Surrogate-model predictions

compound; functional; remark; result
iron monostannide (202̄1)/vanadium(110); surrogate r2SCAN+rVV10; -; work of separation (WoS) 3.53 J m-2
cubic zinc sulfide (110)/InPS₄(100); surrogate r2SCAN+rVV10; -; work of separation (WoS) 0.31 J m-2
copper(100)/SrNbO₃(010); surrogate r2SCAN+rVV10; -; work of separation (WoS) 1.71 J m-2
HfMo₂(110)/copper aluminum disulfide (110); surrogate r2SCAN+rVV10; this method failed a lab check: work of separation; work of separation (WoS) 2.77 J m-2
Cr₃C(010)/titanium diselenide (0001); surrogate r2SCAN+rVV10; -; work of separation (WoS) 2.41 J m-2
diiron boride (101)/lead sulfide (100); surrogate r2SCAN+rVV10; this method failed a lab check: work of separation; work of separation (WoS) 1.43 J m-2
lithium(110)/barium oxide (100); surrogate r2SCAN+rVV10; this method failed a lab check: work of separation; work of separation (WoS) 0.69 J m-2
zirconium(0001) bonded to rock salt-structured lithium fluoride (001); surrogate r2SCAN+rVV10; this method failed a lab check: a work of adhesion's change between two substrates; interfacial cleavage energy 0.54 J m-2
YCo₅(101̄0)/tetragonal molybdenum dioxide (100); surrogate r2SCAN+rVV10; -; work of separation (WoS) 2.44 J m-2
TiGa₃(101)/Cu₂HgSiS₄(010); surrogate r2SCAN+rVV10; this method failed a lab check: work of separation; work of separation (WoS) 1.1 J m-2
copper dialuminide (211)/strontium hydride bromide (001); surrogate r2SCAN+rVV10; this method failed a lab check: work of separation; work of separation (WoS) 0.27 J m-2
niobium(100)/HfPdSn(100); surrogate r2SCAN+rVV10; this method failed a lab check: work of separation; work of separation (WoS) 3.03 J m-2